Neural-network predictions for real and hypothetical materials (not calculations).

1. orthorhombic rubidium tetrathiophosphate (Pnma): ML-HSE06 electronic permittivity 3.30
2. monoclinic SiAsN3 (P21): ML-r2SCAN electronic permittivity 4.38